ML-DFT (r2SCAN) predicts that a-Si30.9Sc7.7O37.4N23.9 (remark: a learned potential made the glass) has an estimated electronic band gap taking tail states into account of 3.11 eV.